crystal & symmetry & functional & v$_F$,rms [×10⁵ m/s] \\
\hline
trigonal Ir$_3$BeSi$_2$ & P$\bar{3}$m1 & ML-r2SCAN meta-GGA & 8.2 \\